Estimated by a model fitted to DFT

compound; case; functional; remark; +1/0 level relative to the VBM [eV]
diamond-cubic Ge; extra Fe atom between lattice sites next to C on the Ge sublattice; ML-predicted HSE06; shallow levels aren't counted; 0.47